Calculated results with some random noise added

monoclinic HfO2, lanthanum in place of one hafnium atom paired with substitutional scandium on the hafnium sublattice by approximate HSE06 (remark: the host may rearrange around La_Hf–Sc_Hf(+1); a lower state of La_Hf–Sc_Hf(+1) may be missing; the host may rearrange around La_Hf(+1)) → binding energy for La_Hf(+1) + Sc_Hf(0) → La_Hf–Sc_Hf(+1) 1.77 eV